Estimates for ideal, clean interfaces

- TaGe2 (10-11) [P6222] grown on RbHoSe2 (0001) [R-3m]: ML-predicted r2SCAN+rVV10 (remark: this method failed a lab check: work of separation) work per unit area to separate the interface into two free surfaces 0.36 J m⁻²
- V3Sn (100) [Pm-3n] grown on LaNi2 (110) [Fd-3m]: ML-predicted r2SCAN+rVV10 work per unit area to separate the interface into two free surfaces 3.19 J m⁻²